Estimates for ideal, clean interfaces

## Hf₂S(10-12) on a Hf₂Si(001) substrate
surrogate r2SCAN+rVV10 results
work of separation W_sep: 3.38 J/m2

## SrSi₆N₈(010) on a LaCuOSe(101) substrate
surrogate r2SCAN+rVV10 results
work of separation W_sep: 1.63 J/m2

## Sc₅Si₃(10-10) on a TmAu(110) substrate
surrogate r2SCAN+rVV10 results
work of separation W_sep: 2.39 J/m2

## WSi₂(001) on a CoSi(110) substrate
surrogate r2SCAN+rVV10 results
work of separation W_sep: 3.06 J/m2

## TaNi₂(001) on a Ti₅Al₂C₃(0001) substrate
surrogate r2SCAN+rVV10 results
work of separation W_sep: 4.83 J/m2

## I4/mcm W5Si3(110) on P4/mmm NbIr(101)
surrogate r2SCAN+rVV10 results
work of separation W_sep: 4.68 J/m2

## Pt₃Ge(101) on a Re(0001) substrate
surrogate r2SCAN+rVV10 results
work of separation W_sep: 4.53 J/m2

## TaN(11-20) (P-62m) on a Co₂MnGe(100) substrate
surrogate r2SCAN+rVV10 results
work of separation W_sep: 3.16 J/m2

## TiO₂(110) (P4₂/mnm) on a ZrSe₃(001) substrate
surrogate r2SCAN+rVV10 results
work of separation W_sep: 0.22 J/m2

## K(100) on a RuAl(111) substrate
surrogate r2SCAN+rVV10 results
work of separation W_sep: 1.46 J/m2

## CaTi₂O₄(001) on a Mo₃Ge(111) substrate
surrogate r2SCAN+rVV10 results
work of separation W_sep: 2.25 J/m2

## P-3m1 BaMg2Sb2(0001) on Fm-3m Na2S(111)
surrogate r2SCAN+rVV10 results
work of separation W_sep: 1.03 J/m2

## Tl(10-10) on a Sn(100) substrate
surrogate r2SCAN+rVV10 results
work of separation W_sep: 0.87 J/m2

## MgAg(100) on a Gd₂BiO₂(001) substrate
surrogate r2SCAN+rVV10 results
work of separation W_sep: 1.86 J/m2

## P41212 Ti5Si4(001) on Pnma SrZnO2(101)
surrogate r2SCAN+rVV10 results
remark: this method failed a lab check: work of separation
work of separation W_sep: 2.41 J/m2

## CrB(021) on a PrH₂(110) substrate
surrogate r2SCAN+rVV10 results
work of separation W_sep: 3.01 J/m2

## Ag₂SO₄(001) on a SiSe₂(100) substrate
surrogate r2SCAN+rVV10 results
work of separation W_sep: 0.35 J/m2

## ZnSe₂(100) on a RbF(100) substrate
surrogate r2SCAN+rVV10 results
work of separation W_sep: 0.21 J/m2

## Pm-3m Ca3BiN(110) on P42/mnm SnO2(110)
surrogate r2SCAN+rVV10 results
work of separation W_sep: 1.79 J/m2

## Ba₂ZnN₂(001) on an YF₃(010) substrate
surrogate r2SCAN+rVV10 results
work of separation W_sep: 0.54 J/m2

## CoSi₂(111) on a TaC(100) substrate
surrogate r2SCAN+rVV10 results
work of separation W_sep: 2.31 J/m2

## WB₂(0001) on a PdCu₃(111) substrate
surrogate r2SCAN+rVV10 results
work of separation W_sep: 4.37 J/m2

## RhSi(100) on a BiOF(001) substrate
surrogate r2SCAN+rVV10 results
remark: this method failed a lab check: work of separation
work of separation W_sep: 0.59 J/m2

## CuAlS₂(101) on a MgCl₂(0001) substrate
surrogate r2SCAN+rVV10 results
work of separation W_sep: 0.17 J/m2